Calculated results with some random noise added

{"compound": "C", "space_group": "Fd-3m", "system": "nearest-neighbor pair of a Si_C substitution and Si at a C site", "method": "approximate HSE06", "binding energy (positive if they attract) (Si_C(0) + Si_C(0) → Si_C–Si_C(0)) [eV]": -2.57}
{"compound": "crystalline InGaZnO4, with Ga and Zn ordered in rows", "system": "N_O substitution next to a vacant Zn site", "method": "approximate HSE06", "remark": "N_O–v_Zn can rearrange into a lower defect", "defect-pair binding energy for N_O(0) + v_Zn(-2) → N_O–v_Zn(-2) [eV]": 0.33}
{"compound": "4H-SiC", "space_group": "P63mc", "system": "As_Si substitutional defect and Cl on the C sublattice on neighbouring sites", "method": "approximate HSE06", "E_C − ε(+1/0) [eV]": 0.75}
{"compound": "tetragonal ZrO2", "system": "interstitial Al atom in the +3 charge state", "method": "approximate r2SCAN", "remark": "1 of the search's elastic bands or relaxations gave no result, which could hide a lower path; The r2SCAN search in 96 sites also met a path whose top is at only about 2.1 eV", "diffusion barrier (within the (0 0 1) plane) [eV]": 3.49}
{"compound": "HfSiO4", "space_group": "I41/amd", "system": "P_int with charge -1, zircon-type", "method": "approximate r2SCAN", "migration energy (along [0 0 1]) [eV]": 0.66}
{"compound": "monoclinic HfO2", "space_group": "P21/c", "system": "nearest-neighbour configuration of the Al-on-Hf substitution and Sn substituting for Hf", "method": "approximate HSE06", "binding energy (positive if they attract) (Fermi level at the conduction band's bottom) [eV]": 0.58}
{"compound": "Ga2O3", "space_group": "C2/m", "system": "+1 state of Ag interstitial, β-phase", "method": "approximate HSE06", "hopping barrier for long-range diffusion (along [0 1 0]) [eV]": 0.5}
{"compound": "HfZrO4", "space_group": "Pc", "system": "W_Hf substitution beside substitutional aluminum on the zirconium sublattice, an ordered alloy", "method": "approximate HSE06", "remark": "the host may rearrange around Al_Zr(+1)", "binding energy (Fermi level at the host's own trapped hole's level) [eV]": 0.1}
{"compound": "ZnTe", "space_group": "F-43m", "system": "nearest-neighbor pair of interstitial H and Al at a Zn site", "method": "approximate HSE06", "+2/0 level relative to the VBM [eV]": 0.75}
{"compound": "α-quartz SiO2", "system": "1NN complex of the N-on-O substitution with a single N atom replacing O", "method": "approximate HSE06", "thermodynamic -1/-2 level above the valence band [eV]": 4.85}
{"compound": "WS2", "system": "interstitial Ni with charge 0, bulk 2H", "method": "approximate r2SCAN", "migration energy (within the (0 0 1) plane) [eV]": 1.19}
{"compound": "wurtzite AlN", "system": "Be on Al's site next to Ca on Al's site", "method": "approximate HSE06", "remark": "the host may rearrange around Be_Al–Ca_Al(+1)", "+1/0 charge-state transition energy above the VBM [eV]": 0.72}
{"compound": "zircon-type ZrSiO4", "system": "one P atom in place of a host Si atom paired with P occupying one Si site at nearest-neighbour distance", "method": "approximate HSE06", "transition level for +2/0 relative to the VBM [eV]": 5.68}
{"compound": "β-Si3N4", "space_group": "P63/m", "system": "C on N's site next to a vacancy of N", "method": "approximate HSE06", "binding energy of the -1 complex [eV]": -0.05}
{"compound": "zinc-blende GaP", "space_group": "F-43m", "system": "Te_P substitution paired with a H interstitial", "method": "approximate HSE06", "binding energy at E_F = the conduction band's bottom [eV]": 0.98}
{"compound": "α-GaN", "system": "single In atom replacing Ga in the first coordination shell of substitutional S on the N site", "method": "approximate HSE06", "binding energy evaluated at the conduction band's bottom [eV]": -0.62}
{"compound": "LiTaO3", "space_group": "R3c", "system": "Mn migration by the interstitial mechanism, rhombohedral, charge +3, unpaired electrons: 4", "method": "approximate HSE06", "migration barrier (within the (0 0 1) plane) [eV]": 1.73}
{"compound": "diamond cubic Si", "system": "nearest-neighbour configuration of In occupying one Si site and a vacancy on the Si sublattice", "method": "approximate HSE06", "binding energy (positive if they attract) (between neutral defects) [eV]": 1.99}
{"compound": "cubic Y2O3", "system": "Zr_Y-O_i complex", "method": "approximate HSE06", "complex binding energy for total charge -2 [eV]": 0.15}
{"compound": "α-Al2O3", "space_group": "R-3c", "system": "empty O lattice site with the Al monovacancy as its nearest neighbour", "method": "approximate HSE06", "remark": "the host may rearrange around v_Al–v_O(-3)", "-2/-3 ionization level above the VBM [eV]": 5.97}
{"compound": "zinc-blende SiGe", "system": "vacancy on the Ge sublattice with substitutional B on the Ge site as its nearest neighbour, an ordered alloy", "method": "approximate HSE06", "remark": "B_Ge–v_Ge(-1) can rearrange into a lower defect; B_Ge–v_Ge(-2) can rearrange into a lower defect", "E_C − ε(-1/-2) [eV]": 0.53}
{"compound": "rutile SnO2", "space_group": "P42/mnm", "system": "N on O's site next to interstitial H", "method": "approximate HSE06", "remark": "N_O–H_i(+5) may not be converged; the host may rearrange around N_O–H_i(+5); N_O(+4) may not be converged; the host may rearrange around N_O(+4)", "binding energy of the pair in charge state +5 [eV]": -1.36}
{"compound": "bixbyite In2O3", "system": "first-neighbour pair formed by a single F interstitial and Zn substituting for In", "method": "approximate HSE06", "remark": "Zn_In–F_i can rearrange into a lower defect; F_i can rearrange into a lower defect", "binding energy (positive if they attract) (Fermi level at the conduction band's bottom) [eV]": -0.56}
{"compound": "bulk hexagonal BN", "system": "Al_B substitutional defect next to one C atom in place of a host N atom", "method": "approximate HSE06", "reaction energy gain for Al_B(0) + C_N(0) → Al_B–C_N(0) [eV]": 0.17}
{"compound": "BeO", "system": "Co(i) carrying total charge +1, wurtzite, unpaired electrons: 2", "method": "approximate r2SCAN", "diffusion barrier (within the (0 0 1) plane) [eV]": 1.18}
{"compound": "germanium", "system": "In_Ge substitutional defect adjacent to As at a site normally held by Ge", "method": "approximate HSE06", "complex binding energy with E_F at the conduction band's bottom [eV]": 0.49}
{"compound": "hexagonal La2O3", "system": "F-on-O substitution paired with Zr occupying one La site at nearest-neighbour distance", "method": "approximate HSE06", "remark": "a level of F_O–Zr_La(-2) may be missing", "thermodynamic -1/-2 level above the valence band [eV]": 5.17}
{"compound": "CuAu-I ordered InGaAs2", "system": "single C atom replacing As in the first coordination shell of Si on the In sublattice, an ordered alloy", "method": "approximate HSE06", "remark": "C_As–Si_In(0) can rearrange into a lower defect", "binding energy of the pair in charge state 0 [eV]": 0.87}
{"compound": "molybdenite (MoS2)", "space_group": "P63/mmc", "system": "single C atom replacing S with substitutional Ti on the Mo site as its nearest neighbour", "method": "approximate HSE06", "neutral-state association energy [eV]": 0.11}
{"compound": "Ta", "space_group": "Im-3m", "system": "Mn_Ta bound to a nearest-neighbour Ta vacancy, bcc", "method": "approximate r2SCAN", "long-range migration barrier (in all three dimensions) [eV]": 0.69}
{"compound": "wurtzite ZnO", "space_group": "P63mc", "system": "first-neighbour pair formed by the Li_Zn substitutional defect and substitutional F on the O site", "method": "approximate HSE06", "remark": "a level of Li_Zn(0) may be missing; Li_Zn probably holds its hole too weakly here", "complex binding energy with E_F at the valence band's top [eV]": 1.09}
{"compound": "rhombohedral LaAlO3", "space_group": "R-3c", "system": "nearest-neighbour pair of the V_La defect and one Ca atom in place of a host La atom", "method": "approximate HSE06", "remark": "the host may rearrange around Ca_La–v_La(+1); a lower state of Ca_La–v_La(+1) may be missing", "binding energy (positive if they attract) (Ca_La(0) + v_La(+1) → Ca_La–v_La(+1)) [eV]": 1.92}